Values estimated by a neural network (not first-principles results).

At the ML-r2SCAN level, Ca6Sn2Ge [#164] shows a B0 of 35.2 GPa.
According to ML-r2SCAN, La2PdZn3Ge4 [#115] has an unscreened plasma frequency of 3.93 eV.
According to ML-r2SCAN+rVV10, the interface between Ca(111) and CaWO4(001) (remark: this method failed a lab check) has a W_sep of 1.20 J m-2.
At the ML-r2SCAN with HSE06 band edges level, Ni on C's site in CPN3 [P63/mmc] (remark: further charges may be stable) shows a (+1/0) charge transition level above the VBM of 0.60 eV.
At the ML-r2SCAN with hybrid band edges level, amorphous Hf0.8Al0.2O1.9 on monolayer MoS2 (remark: a learned potential made the glass; this method failed a lab check) shows a ΔEc (insulator relative to the semiconductor) of 2.36 eV.
At the ML-r2SCAN+D3 level, Ge21Te25Se54 glass (at.%) (remark: a learned potential made the glass) shows an E_form of -0.07 eV per atom.
According to ML-r2SCAN+U, MgNi10Ge3PbO19 [P-1] has a B0 of 181 GPa.
At the ML-HSE06 level, Ga0.83La0.13Sc0.04O1.09N0.27 glass (remark: a learned potential made the glass) shows a predicted gap with tail states of 3.58 eV.
At the ML-r2SCAN level, Y2MgSnO6(10-10) surface [#148] shows an ionisation energy of 5.50 eV.
According to ML-HSE06, a fluorine-for-sulfur substitution (F_S) in GeS2 [#142] (remark: further charges may be stable) has a (+1/0) charge transition level above the VBM of 1.77 eV.
According to ML-HSE06, on the structure from r2SCAN, Cd3Nb2O8 [#15] has a HSE06 electronic dielectric constant of 4.14.
At the ML model of the study of adsorption in HSE06+D4 (starting from r2SCAN's structures) level, Mn2NbFe3Ru6(10-11) surface [#166] shows a HSE06+D4 adsorption energy of hydrogen of -0.96 eV.
According to ML-r2SCAN, Ti4VMn5 [#123] has a B0 of 88 GPa.
According to ML-r2SCAN with HSE06 band edges, YZn deposited on AlGaN2(000-1) (remark: this method failed a lab check) has an electron Schottky barrier of 1.75 eV.
According to ML-r2SCAN, Sn at infinite dilution in alpha-Al has a solution enthalpy referenced to the pure solute element of 1.14 eV.
At the ML-r2SCAN+U level, Cu4Al7GeO16 [P2/m] shows an enthalpy of formation of -2.50 eV per atom.
According to ML-r2SCAN+rVV10, Al2O3–SiO2–TiO2 glass (36.1 mol% Al2O3, 43.5 mol% SiO2, 20.4 mol% TiO2) (remark: a learned potential made the glass) has a volumetric mass density of 2.93 g/cc.
At the ML-r2SCAN+rVV10 with HSE06 band edges level, a cubic AlP(110)/orthorhombic SrSnO3(010) heterostructure shows a valence band offset of the film with respect to the substrate of 2.19 eV.
According to ML-r2SCAN, a crystalline Ir3Ti electrode on a-HfO2 (remark: a learned potential made the glass) has a work of adhesion Wad for rigid separation of 2.96 J m-2.
According to ML-r2SCAN+rVV10, In2O3-Ga2O3-SnO2 glass (molar ratio 57.5:19.5:23) (remark: a learned potential made the glass) has a tensile modulus of 113 GPa.
At the ML-r2SCAN level, InPSeS3 [#1] (temp. 300 K) shows a κ_lat without phonon-isotope scattering of 3.00 W/(m·K).
At the ML-r2SCAN+rVV10 with HSE06 band edges level, a SiC(110) (F-43m)/tetragonal TlSe(211) heterostructure shows a valence band offset of the film with respect to the substrate of -1.28 eV.
At the ML-HSE06 level, a niobium-for-hafnium substitution (Nb_Hf) in HfSiO4 [#141] (remark: further charges may be stable) shows a (+1/0) charge transition level above the VBM of 3.59 eV.
At the ML-r2SCAN+rVV10 with HSE06 band edges level, I4/mmm Pt2Si(112) on I4mm Pb2ZrTiO6(110) [perovskite (100)] (remark: this method failed a lab check) shows an electron Schottky barrier of 1.37 eV.